A fitted model's guesses for known or invented materials.

Task: estimate the ML-DFT (r2SCAN) result for ZrBi6Pd4Pt3 (P-6m2).
Answer: plasma frequency 3.97 eV

Q: What does ML-r²SCAN+rVV10 give for EuRuSb2 (I4/m)?
A: The plasma frequency is 2.19 eV.

Q: What does ML-DFT (r2SCAN) give for Ba4Sr8Hf3Au9 (R3)?
A: The plasma frequency is 1.48 eV.

Task: estimate the ML-r²SCAN+rVV10 result for UHf4C5 (P-1).
Answer: plasma frequency 2.98 eV

Task: estimate the ML-DFT (r2SCAN) result for Ba2FeRuSi2 (C2/m).
Answer: plasma frequency 1.53 eV

Task: estimate the ML-DFT (r2SCAN) result for TaMnRuPt (P-31m).
Answer: plasma frequency 3.49 eV

Q: What does ML-DFT (r2SCAN) give for CaIn4Ag4Bi3 (P-62m)?
A: The plasma frequency is 3.92 eV.

Task: estimate the ML-DFT (r2SCAN) result for CaCu3Zn9 (C2/m).
Answer: plasma frequency 5.74 eV

Q: What does ML-DFT (r2SCAN) give for Sr2Pd6Bi (C2/m)?
A: The plasma frequency is 3.43 eV.

Task: estimate the ML-DFT (r2SCAN) result for Na3TiCoSb3Pd5Rh3 (P4/nmm).
Answer: plasma frequency 2.66 eV

Task: estimate the ML-r²SCAN+rVV10 result for Ir2PtS6 (P-31m).
Answer: plasma frequency 2.68 eV

Q: What does ML-DFT (r2SCAN) give for Zr4CoRu3 (P4/mmm)?
A: The plasma frequency is 3.83 eV.

Task: estimate the ML-DFT (r2SCAN) result for Ca2TiInTePd2 (P63/mmc).
Answer: plasma frequency 2.46 eV

Task: estimate the ML-DFT (r2SCAN) result for Ba2Sr3As2P3Pd5 (Cmmm).
Answer: plasma frequency 2.92 eV

Task: estimate the ML-DFT (r2SCAN) result for Ca4MgInNiIr3 (C2/c).
Answer: plasma frequency 2.63 eV

Q: What does ML-DFT (r2SCAN) give for HfZr7Ta2Nb17Ni42 (P2/m)?
A: The plasma frequency is 2.17 eV.